Machine-learning estimates, not calculations

FePt (001) (P4/mmm) with a Nb (100) (Im-3m) overlayer / estimated r²SCAN+rVV10 / work of separation (WoS): 4.87 J/m2
Ba2ZrO4 (001) (I4/mmm) with a ScNiBi (110) (F-43m) overlayer / estimated r²SCAN+rVV10 / work of separation (WoS): 1.24 J/m2
I-42d ZnSiAs2(110) on Fm-3m RbBr(110) / estimated r²SCAN+rVV10 / work of separation (WoS): 0.26 J/m2
SiO2 (001) (P41212) with a LaNi2 (100) (Fd-3m) overlayer / estimated r²SCAN+rVV10 (remark: this method failed a lab check: work of separation) / work of separation (WoS): 4.14 J/m2
Pm-3m ScRh3(111) on R-3m B6O(0001) / estimated r²SCAN+rVV10 (remark: this method failed a lab check: work of separation) / work of separation (WoS): 4.53 J/m2
Al (111)/YVO4 (110) stack / estimated r²SCAN+rVV10 (remark: this method failed a lab check: a work of adhesion's change between two substrates) / interfacial cleavage energy: 0.81 J/m2
Pd (111)/WSi2 (001) stack / estimated r²SCAN+rVV10 (remark: this method has passed no lab check, and failed one on pairs that react) / interfacial cleavage energy: 4.82 J/m2
SnS2 (0001) (P-3m1) with a Sn (100) (I41/amd) overlayer / estimated r²SCAN+rVV10 (remark: this method failed a lab check: work of separation) / work of separation (WoS): 0.45 J/m2
YGe (111) (Cmcm) with a Ti2N (110) (P42/mnm) overlayer / estimated r²SCAN+rVV10 / work of separation (WoS): 2.63 J/m2
Mg2PN3 (100) (Cmc21) with a Li (110) (Im-3m) overlayer / estimated r²SCAN+rVV10 (remark: this method failed a lab check: work of separation) / work of separation (WoS): 1.21 J/m2
Bi (0001) (R-3m) with a FeNi (101) (P4/mmm) overlayer / estimated r²SCAN+rVV10 / work of separation (WoS): 1.29 J/m2
MgGeP2 (101) (I-42d) with an AgInS2 (101) (I-42d) overlayer / estimated r²SCAN+rVV10 / work of separation (WoS): 1.26 J/m2